Formula & Space group & Functional & Valence-band separation E$_{v1}$ − E$_{v2}$ within the VBM spin channel [eV] \\
\hline
CsFe$_{9}$TcGe$_{2}$Bi$_{3}$O$_{24}$ & P$\bar{1}$ & ML-r2SCAN+U & 0.087 \\
GdO(NO3) & Aem2 & ML-r2SCAN+U & 0.068 \\